Estimated by a model fitted to DFT

crystal, theory, remark, result
Sb(0001) (R-3m) grown on As2Te3(001) (C2/m), ML-estimated r²SCAN+rVV10, this method failed a lab check: work of separation, ideal work of separation (W_sep) 0.33 J m-2
W(111) (Pm-3n) grown on YbSi2(11-20) (P6/mmm), ML-estimated r²SCAN+rVV10, -, ideal work of separation (W_sep) 4.36 J m-2
NbN(10-12) (P-6m2) grown on NbSi2(0001) (P6222), ML-estimated r²SCAN+rVV10, -, ideal work of separation (W_sep) 3.65 J m-2
PtGe2(010) (Pnnm) grown on Ta(100) (Im-3m), ML-estimated r²SCAN+rVV10, -, ideal work of separation (W_sep) 3.77 J m-2
MnS(100) (Fm-3m) grown on La3TaO7(001) (Cmcm), ML-estimated r²SCAN+rVV10, -, ideal work of separation (W_sep) 1.27 J m-2
W(110) (Im-3m) grown on Ni3Se2(01-12) (R32), ML-estimated r²SCAN+rVV10, -, ideal work of separation (W_sep) 3.18 J m-2
Be(0001) (P63/mmc) grown on BaZnO2(01-12) (P3121), ML-estimated r²SCAN+rVV10, this method failed a lab check: work of separation, ideal work of separation (W_sep) 1.81 J m-2
CaAg(010) (Cmcm) grown on CaCO3(21-34) (R-3c), ML-estimated r²SCAN+rVV10, this method failed a lab check: work of separation, ideal work of separation (W_sep) 1.08 J m-2
Cr5B3(101) (I4/mcm) grown on ThOS(001) (P4/nmm), ML-estimated r²SCAN+rVV10, this method failed a lab check: work of separation, ideal work of separation (W_sep) 2.24 J m-2
Pnma TiSi(110) on Pbam Y4C5(010), ML-estimated r²SCAN+rVV10, -, ideal work of separation (W_sep) 2.74 J m-2
Al(111) on WO2(111) (tugarinovite structure), ML-estimated r²SCAN+rVV10, "this method has passed no lab check, and failed one on pairs that react", separation work 2.13 J m-2
WSi2(001) (I4/mmm) grown on Y2C3(100) (I-43d), ML-estimated r²SCAN+rVV10, -, ideal work of separation (W_sep) 2.35 J m-2